At the ML-DFT-r2SCAN level, Y3RhZr2In3 (space group P-62m) shows a plasma frequency of 2.45 eV.